crystal	symmetry	theory	remark	highest-frequency Γ mode without LO–TO splitting [cm⁻¹]
MgZnF4	Pa-3	ML-r2SCAN+U	without LO-TO splitting	533